At the ML-DFT (r2SCAN) level, Ti4AlB4 in Immm shows an unscreened plasma frequency of 3.33 eV.

At the ML-DFT (r2SCAN) level, HfZr2PdIr2Al3 in Amm2 shows an unscreened plasma frequency of 3.42 eV.

At the ML-DFT (r2SCAN) level, MoMn4Ir in F-43m shows an unscreened plasma frequency of 2.25 eV.

According to ML-DFT (r2SCAN), Sc3TiRh2 in P4mm has an unscreened plasma frequency of 2.81 eV.

According to ML-DFT (r2SCAN), NbFeCoAl in F-43m has an unscreened plasma frequency of 3.41 eV.

At the ML-DFT (r2SCAN) level, BaPt2Ga in R-3m shows an unscreened plasma frequency of 4.67 eV.

According to ML-DFT (r2SCAN), Ca2In8GaPt in Pnma has an unscreened plasma frequency of 3.99 eV.

At the ML-DFT (r2SCAN) level, BaFeTa2N4 in Cmcm shows an unscreened plasma frequency of 1.60 eV.

According to ML-r2SCAN, from the Fermi surface, Si7In in Fm-3m has a ⟨ωp⟩ of 4.06 eV.

At the ML-DFT (r2SCAN) level, V4Ga8Si3Ni in P4/mmm shows an unscreened plasma frequency of 2.62 eV.

According to ML-DFT (r2SCAN), Sm2Ni3Zn2 in C2/m has an unscreened plasma frequency of 3.64 eV.

According to ML-DFT (r2SCAN), La2NiIr3Ga4 in P-4m2 has an unscreened plasma frequency of 3.79 eV.